ML estimates for possibly hypothetical materials.

Crystal	Method	Remark	Formation energy [eV/atom]
La35Te5.2O53.2N6.6 glass	ML-r2SCAN+rVV10	a learned potential made the glass	-3.2
In-H glass (15 at.% H, balance In, 2.288 g/cm3)	ML-r2SCAN+rVV10	a learned potential made the glass	0.0
Si0.622N0.378:H glass (26 at.% H, 2.855 g/cm3)	ML-r2SCAN+rVV10	a learned potential made the glass	-0.3
Si17.9B15Ga7.7O38.6N20.8 glass	ML-r2SCAN+rVV10	a learned potential made the glass	-2.0
amorphous Y57Si43 oxynitride with 34% N	ML-r2SCAN+rVV10	a learned potential made the glass	-2.8
lanthanum zirconium tungsten oxide glass (La0.35Zr0.34W0.31O2.135)	ML-r2SCAN+rVV10	a learned potential made the glass	-3.2
Te-Se-Sb glass (36 at.% Se and 13 at.% Sb, balance Te)	ML-r2SCAN+rVV10	a learned potential made the glass	0.0
hafnium titanium zinc scandium oxide glass (Hf0.32Ti0.29Zn0.24Sc0.15O1.685)	ML-r2SCAN+rVV10	a learned potential made the glass	-3.2
amorphous Se64Ca16Bi11Ti9 oxide	ML-r2SCAN+rVV10	a learned potential made the glass	-1.6
Mg26.9Si12.7Y7.5O31.2N21.7 glass	ML-r2SCAN+rVV10	a learned potential made the glass	-2.3
Li-Ti-O glass (cation ratio Li:Ti = 89:11)	ML-r2SCAN+rVV10	a learned potential made the glass	-2.4
hafnium aluminum zirconium oxide glass (Hf0.42Al0.33Zr0.25O1.835)	ML-r2SCAN+rVV10	a learned potential made the glass	-3.6
Al32W8O36N24 glass	ML-r2SCAN+rVV10	a learned potential made the glass	-2.2
Ti-Mo-Co glass (43 at.% Mo and 13 at.% Co, balance Ti)	ML-r2SCAN	a learned potential made the glass	0.1
amorphous C26Si30H29N15 at 1.934 g/cm³	ML-r2SCAN+rVV10	a learned potential made the glass	-0.2
amorphous Te57B29Bi7P7 oxide	ML-r2SCAN+rVV10	a learned potential made the glass	-1.5
In-Ge-Te glass (44 at.% Ge and 6 at.% Te, balance In)	ML-r2SCAN+rVV10	a learned potential made the glass	0.0
amorphous Si48Sn39Mg7In6 oxide	ML-r2SCAN+rVV10	a learned potential made the glass	-2.4
amorphous Co65B30Ta5	ML-r2SCAN	a learned potential made the glass	0.0
lanthanum yttrium lead silicon oxide glass (La0.33Y0.28Pb0.22Si0.17O1.475)	ML-r2SCAN+rVV10	a learned potential made the glass	-3.2
silicon strontium boron oxide glass (Si0.57Sr0.37B0.06O1.6)	ML-r2SCAN+rVV10	a learned potential made the glass	-3.1
amorphous Se45Zn36Ga19 oxide	ML-r2SCAN+rVV10	a learned potential made the glass	-1.5
amorphous Si92H8 at 2.404 g/cm³	ML-r2SCAN+rVV10	a learned potential made the glass	0.3
Al33.6Bi9.1Y2.7O27.3N27.3 glass	ML-r2SCAN+rVV10	a learned potential made the glass	-2.0
strontium hafnium tantalum oxide glass (Sr0.51Hf0.45Ta0.04O1.51)	ML-r2SCAN+rVV10	a learned potential made the glass	-3.5
amorphous Nb62Zr38 oxide	ML-r2SCAN+rVV10	a learned potential made the glass	-3.1
amorphous Zr55Te36Ba9	ML-r2SCAN	a learned potential made the glass	-0.7
scandium bismuth hafnium oxide glass (Sc0.61Bi0.36Hf0.03O1.515)	ML-r2SCAN+rVV10	a learned potential made the glass	-2.9
amorphous Sn42Zn38Al20 oxide	ML-r2SCAN+rVV10	a learned potential made the glass	-2.0
S-Ge-Te-In glass (20 at.% Ge, 16 at.% Te and 4 at.% In, balance S)	ML-r2SCAN+rVV10	a learned potential made the glass	-0.2
Zr-Ni-Cu-Ga glass (30 at.% Ni, 17 at.% Cu and 14 at.% Ga, balance Zr)	ML-r2SCAN	a learned potential made the glass	-0.3
amorphous Si38La35Y17Al10 oxide	ML-r2SCAN+rVV10	a learned potential made the glass	-3.5